Estimates for ideal, clean interfaces

{"formula": "Fm-3m Ni(110) grown on P4₂/nmc ZrO₂(100)", "xc": "ML-estimated r²SCAN+rVV10", "remark": "this method failed a lab check: work of separation", "W_sep [J/m^2]": 1.66}
{"formula": "F-43m ErAuSn(110) grown on Fm-3m CeO₂(110)", "xc": "ML-estimated r²SCAN+rVV10", "W_sep [J/m^2]": 1.95}
{"formula": "I4/m Zr₅Te₄(110) grown on Cmcm HfSi₂(010)", "xc": "ML-estimated r²SCAN+rVV10", "W_sep [J/m^2]": 1.94}
{"formula": "Ca(001) coating on CuAl2-structured Ta₂B(101)", "xc": "ML-estimated r²SCAN+rVV10", "remark": "this method has passed no lab check, and failed one on pairs that react", "W_sep [J/m^2]": 2.36}
{"formula": "P6/mmm HfB2(10-11) on Fm-3m HfC(100)", "xc": "ML-estimated r²SCAN+rVV10", "W_sep [J/m^2]": 2.61}
{"formula": "R-3m RbSmO2(0001) on R-3 SbI3(0001)", "xc": "ML-estimated r²SCAN+rVV10", "W_sep [J/m^2]": 0.33}
{"formula": "I4/mcm SrS₂(112) grown on Cmc2₁ BaZnF₄(010)", "xc": "ML-estimated r²SCAN+rVV10", "W_sep [J/m^2]": 0.88}
{"formula": "C2/m NbAs₂(001) grown on C2/m TaAs₂(20-1)", "xc": "ML-estimated r²SCAN+rVV10", "W_sep [J/m^2]": 2.42}
{"formula": "Fm-3m TiC(100) grown on Pm-3m TbHg(110)", "xc": "ML-estimated r²SCAN+rVV10", "W_sep [J/m^2]": 2.39}
{"formula": "P-4m2 AlInAs₂(100) [zincblende (110)] grown on P2/c ScTaO₄(110)", "xc": "ML-estimated r²SCAN+rVV10", "W_sep [J/m^2]": 0.9}
{"formula": "Fd-3m LaRh2(111) on Fm-3m ScN(100)", "xc": "ML-estimated r²SCAN+rVV10", "remark": "this method failed a lab check: work of separation", "W_sep [J/m^2]": 1.7}
{"formula": "Fm-3m TaN(100) grown on Pm-3m FeRh(111)", "xc": "ML-estimated r²SCAN+rVV10", "W_sep [J/m^2]": 2.5}
{"formula": "Pm-3m PdCu₃(100) grown on R-3c Ga₂O₃(0001)", "xc": "ML-estimated r²SCAN+rVV10", "remark": "this method failed a lab check: work of separation", "W_sep [J/m^2]": 1.5}
{"formula": "Fd-3m HfMo₂(111) grown on R-3m NaScO₂(0001)", "xc": "ML-estimated r²SCAN+rVV10", "remark": "this method failed a lab check: work of separation", "W_sep [J/m^2]": 1.62}
{"formula": "Li(110) coating on TaN-terminated TaN(11−21) (ε-TaN type)", "xc": "ML-estimated r²SCAN+rVV10", "remark": "this method has passed no lab check, and failed one on pairs that react", "W_sep [J/m^2]": 2.18}
{"formula": "P2₁/m ZrSe₃(001) grown on P4/nmm WO₃(001)", "xc": "ML-estimated r²SCAN+rVV10", "W_sep [J/m^2]": 0.21}
{"formula": "Pm-3m YPt₃(100) grown on Pmmn Cu₃Al(021)", "xc": "ML-estimated r²SCAN+rVV10", "W_sep [J/m^2]": 3.76}
{"formula": "Pnma Ir₃Si₄(100) grown on P6₃/mmc Ru(10-10)", "xc": "ML-estimated r²SCAN+rVV10", "W_sep [J/m^2]": 4.59}
{"formula": "Sr(111) coating on K2NiF4-structured Sr₂TiO₄(001)", "xc": "ML-estimated r²SCAN+rVV10", "remark": "this method failed a lab check: a work of adhesion's change between two substrates", "W_sep [J/m^2]": 0.82}
{"formula": "Pm-3m AuZn(110) on Fm-3m BaF2(110)", "xc": "ML-estimated r²SCAN+rVV10", "remark": "this method failed a lab check: work of separation", "W_sep [J/m^2]": 0.63}
{"formula": "P4/mmm TiAl(101) grown on P-3m1 HfTe₂(0001)", "xc": "ML-estimated r²SCAN+rVV10", "W_sep [J/m^2]": 0.88}
{"formula": "P3₁21 IrGe₄(10-10) grown on Fddd TiGe₂(111)", "xc": "ML-estimated r²SCAN+rVV10", "W_sep [J/m^2]": 1.97}
{"formula": "Pnma NaMgF₃(001) grown on P-43m Cu₃VS₄(110)", "xc": "ML-estimated r²SCAN+rVV10", "W_sep [J/m^2]": 0.66}
{"formula": "Fm-3m CoSi₂(110) grown on P6₃/mmc K₃Sb(0001)", "xc": "ML-estimated r²SCAN+rVV10", "remark": "this method failed a lab check: work of separation", "W_sep [J/m^2]": 0.86}